Estimates for ideal, clean interfaces

According to estimated r2SCAN+rVV10, a film of Ag(111) (Fm-3m) on CuInSe2(103) (I-42d) (remark: this method failed a lab check: work of separation) has a work of separation of 1.24 J/m². At the estimated r2SCAN+rVV10 level, a film of YSe(100) (Fm-3m) on TaN(100) (Fm-3m) shows a work of separation of 1.15 J/m². According to estimated r2SCAN+rVV10, I41/amd Sn(110) on R-3m PdCoO2(01-12) has a work of separation of 1.54 J/m². At the estimated r2SCAN+rVV10 level, a film of ThNi2(0001) (P6/mmm) on Zr2Se(100) (Pnnm) shows a work of separation of 3.04 J/m².